Predictions of a model fitted to DFT for possibly hypothetical materials (not calculations):

We ran ML-r²SCAN on the Ti5Te4–Si(001) interface, with segregated Mo and found that its γ_int is 0.76 J/m2.
We ran ML-r²SCAN on the Ti–6H-SiC(000-1) interface and found that its γ_int is -1.63 J/m2.
We ran ML-r²SCAN on the ZrAg–Ge(110) interface and found that its γ_int is -0.78 J/m2.
We ran ML-r²SCAN on Ta5B6 on InGaAs2(001) and found that its γ_int is 1.66 J/m2.
When the Cr3Ga–GaN(0001) interface is calculated with ML-r²SCAN, the γ_int is 2.21 J/m2.
When Hf2Cu on 4H-SiC(000-1) is calculated with ML-r²SCAN, the γ_int is 0.98 J/m2.
When the TiC–CdZnTe2(110) interface is calculated with ML-r²SCAN, the γ_int is 0.91 J/m2.
We ran ML-r²SCAN on the Nb3Te–Si(111) interface, with segregated Se and found that its γ_int is 0.17 J/m2.